# Properties predicted by machine learning for real and hypothetical materials (not simulated directly)

[ML-r2SCAN] La₃Cu₄Sb₄MoAs [P4mm, no. 99]: interband imaginary permittivity ε″ at 3 eV = 15
[ML-r2SCAN] TbRe₂Si₂ [I4/mmm, no. 139]: interband imaginary permittivity ε″ at 3 eV = 14
[ML-r2SCAN] Au₃Mg [Cmcm, no. 63]: interband imaginary permittivity ε″ at 3 eV = 6.2
[ML-r2SCAN] Ba₄VZn₄In₇Ga₈ [P4̄m2, no. 115]: interband imaginary permittivity ε″ at 3 eV = 16
[ML-r2SCAN] Sc₂AuMg [P4/mmm, no. 123]: interband imaginary permittivity ε″ at 3 eV = 8
[ML-r2SCAN] Sc₆BP₅ [C2/m, no. 12]: interband imaginary permittivity ε″ at 3 eV = 11
[ML-r2SCAN] Hf₂Ag₃Au [P4mm, no. 99]: interband imaginary permittivity ε″ at 3 eV = 13
[ML-r2SCAN] RhInZn [P6₃/mmc, no. 194]: interband imaginary permittivity ε″ at 3 eV = 10
[ML-r2SCAN+rVV10] Sm₃Mg₄Bi₉Te₂Se₆ [R3̄m, no. 166]: interband imaginary permittivity ε″ at 3 eV = 15
[ML-r2SCAN] PdAu₂Zn₂ [Cmc2₁, no. 36]: interband imaginary permittivity ε″ at 3 eV = 9
[ML-r2SCAN] TaW₂Ni [F4̄3m, no. 216]: interband imaginary permittivity ε″ at 3 eV = 21
[ML-r2SCAN] BaZn₃ [Pmmn, no. 59]: interband imaginary permittivity ε″ at 3 eV = 9
[ML-r2SCAN] BaInAlSi₂ [I4̄m2, no. 119]: interband imaginary permittivity ε″ at 3 eV = 23
[ML-r2SCAN+rVV10] GePt₂Se₄ [C2/m, no. 12]: interband imaginary permittivity ε″ at 3 eV = 15
[ML-r2SCAN] Co₃GaZn₄ [Pmmm, no. 47]: interband imaginary permittivity ε″ at 3 eV = 11
[ML-r2SCAN] La3Sn11 [Immm]: interband imaginary permittivity ε″ at 3 eV = 15
[ML-r2SCAN] Ta₁₄AgBe [Cmmm, no. 65]: interband imaginary permittivity ε″ at 3 eV = 14
[ML-r2SCAN] HfAl₆Fe₄Ir₂Au₄N [Amm2, no. 38]: interband imaginary permittivity ε″ at 3 eV = 14
[ML-r2SCAN] Y₃Mg₄Rh₄ [Immm, no. 71]: interband imaginary permittivity ε″ at 3 eV = 12
[ML-r2SCAN] Ti₅Fe₄In₂ [Cmmm, no. 65]: interband imaginary permittivity ε″ at 3 eV = 19
[ML-r2SCAN] Ti₂GaAg₂SnPt [P3m1, no. 156]: interband imaginary permittivity ε″ at 3 eV = 16
[ML-r2SCAN] YAu₂Al₉ [I4₁/amd, no. 141]: interband imaginary permittivity ε″ at 3 eV = 16
[ML-r2SCAN] Y₂NiPt₃Ge₄ [P4̄m2, no. 115]: interband imaginary permittivity ε″ at 3 eV = 10
[ML-r2SCAN] Ba₂Ga [I4/mcm, no. 140]: interband imaginary permittivity ε″ at 3 eV = 5.7